ML-r²SCAN+rVV10 gives Ba4AsP (P4/mmm, no. 123) a reflectance (650 nm) of 22.0 %. ML-r²SCAN+rVV10 predicts that Nd3Cu3Sb4 (I-43d, no. 220) (remark: 4f levels left out) has a predicted least direct gap with spin-orbit coupling of 0.39 eV. ML-r²SCAN+rVV10 gives K3Sr4Br2Cl9 (P2/c, no. 13) an elastic constant (C11) of 36 GPa. ML-DFT-r2SCAN predicts that Hf3Pt12Sn (P4/mmm) has a wavelength (dip in reflectance) of 554 nm. ML-DFT-r2SCAN predicts that Zn4Ni15As (P4/mmm, no. 123) has a resistivity times mean free path of 13.6 ×10⁻¹⁶ Ω m². ML-DFT-r2SCAN predicts that the (0 0 1) face of LaTaON2 (lanthanum tantalum oxynitride) (Fmmm, no. 69) has a tensile surface stress averaged over directions of 0.39 N/m. ML-DFT-r2SCAN predicts that HP-LaPdSn has a reflectance (633 nm) of 53.0 %. ML-r²SCAN+U+rVV10 gives Sr2LaCoO5 (Pna21, no. 33) a predicted gap slope with log volume of 0.62 eV.